LaB$_6$ contact to GaN(000$\bar{1}$) by ML-r²SCAN -> γ$_{int}$ 1.8 J/m2
Ta$_2$B contact to SiGe(110) by ML-r²SCAN -> γ$_{int}$ 1.2 J/m2
ErSi contact to AlGaN$_2$(10$\bar{1}$0) by ML-r²SCAN -> γ$_{int}$ 0.9 J/m2
W$_5$Si$_3$ contact to 4H-SiC(000$\bar{1}$) by ML-r²SCAN -> γ$_{int}$ 2.2 J/m2
IrSn contact to 4H-SiC(000$\bar{1}$) by ML-r²SCAN -> γ$_{int}$ 1.1 J/m2
YH$_2$ contact to AlGaN$_2$(10$\bar{1}$0) by ML-r²SCAN -> γ$_{int}$ 0.5 J/m2
InP3 on GaAs(001) by ML-r²SCAN -> γ$_{int}$ 0.8 J/m2
YIr on diamond(001) by ML-r²SCAN -> γ$_{int}$ 3.2 J/m2
VCo$_2$Ga contact to InAs(100) by ML-r²SCAN -> γ$_{int}$ 1.4 J/m2
ScAg on InAlP2(001) by ML-r²SCAN -> γ$_{int}$ -1.1 J/m2
Fe$_3$Ge contact to Si(100), with interfacial Sr by ML-r²SCAN -> γ$_{int}$ 1.8 J/m2
Au$_2$Pb contact to ZnO(10$\bar{1}$0) by ML-r²SCAN -> γ$_{int}$ 0.7 J/m2
TiRu contact to Ge(110) by ML-r²SCAN -> γ$_{int}$ 1.0 J/m2
TiIr contact to 6H-SiC(0001) by ML-r²SCAN -> γ$_{int}$ 1.4 J/m2
La$_3$In contact to Ge(100) by ML-r²SCAN -> γ$_{int}$ -1.9 J/m2
RhPb contact to ZnO(000$\bar{1}$) by ML-r²SCAN -> γ$_{int}$ 1.0 J/m2
CoAl contact to AlGaN$_2$(10$\bar{1}$0) by ML-r²SCAN -> γ$_{int}$ 2.0 J/m2
TaS$_2$ contact to c-BN(001) by ML-r²SCAN -> γ$_{int}$ 2.9 J/m2
Ru2Si on InAlAs2(001) by ML-r²SCAN -> γ$_{int}$ 1.1 J/m2
CoAs contact to CdZnTe$_2$(001) by ML-r²SCAN -> γ$_{int}$ 1.1 J/m2
VIr on InAlP2(001) by ML-r²SCAN -> γ$_{int}$ 0.8 J/m2
TiH$_2$ contact to SiGe(100) by ML-r²SCAN -> γ$_{int}$ 1.1 J/m2
ErAu contact to CdSe(0001) by ML-r²SCAN -> γ$_{int}$ -1.1 J/m2
VPt$_3$ contact to CdTe(001) by ML-r²SCAN -> γ$_{int}$ 0.9 J/m2
ScNi2Ga on GaP(001) by ML-r²SCAN -> γ$_{int}$ 0.1 J/m2
TaSi$_2$ contact to GaN(10$\bar{1}$0) by ML-r²SCAN -> γ$_{int}$ 1.9 J/m2
Ca contact to β-Ga$_2$O$_3$(100) by ML-r²SCAN -> γ$_{int}$ -6.1 J/m2
Zr3Si2 on c-BN(001) by ML-r²SCAN -> γ$_{int}$ 3.4 J/m2
PdBi$_2$ contact to GaP(100) by ML-r²SCAN -> γ$_{int}$ 0.8 J/m2
Sc on AlSb(001) by ML-r²SCAN -> γ$_{int}$ -1.2 J/m2
Sc2Pt on CdS(10-10) by ML-r²SCAN -> γ$_{int}$ -1.5 J/m2
TiNi contact to InGaAs$_2$(001) by ML-r²SCAN -> γ$_{int}$ 0.1 J/m2